Neural-network predictions.

monoclinic K7SrP4O12 (P2_1/c) by ML-r²SCAN shifted to the HSE06 gap → long-wavelength refractive-index anisotropy 0.0097